hafnium silicate/osmium monosilicide interface; ML-DFT-r2SCAN (remark: a learned potential made the glass; this method failed a lab check); effective work function: 4.46 eV
zirconia/Au3Ni interface, interfacial oxygen 2 nm⁻²; ML-DFT-r2SCAN (remark: a learned potential made the glass; this method failed a lab check); effective work function: 5.27 eV